# Predictions of a model fitted to DFT for known or invented materials (not first-principles results)

formula	symmetry	system	theory	remark	result
Tl2CdSiTe2S2	C2	(001) surface, from the bulk band edges	ML-HSE06	-	ionization energy 4.94 eV
SnS(100)/InP(111)B	-	-	ML-r²SCAN+rVV10	this method failed a lab check	ideal work of separation 0.59 J/m^2
amorphous Zn35P35Al30 oxide	-	-	ML-r²SCAN with HSE06's shift	a learned potential made the glass; this method failed a lab check	estimated Tauc gap energy ET 4.97 eV
InP/In₀.₅Al₀.₅P₀.₅Sb₀.₅ on a (001) Zn₀.₁₂₅Mg₀.₈₇₅Se substrate	-	-	ML-HSE06 + SOC	this method failed a lab check	electron barrier from InP into In₀.₅Al₀.₅P₀.₅Sb₀.₅ 0.62 eV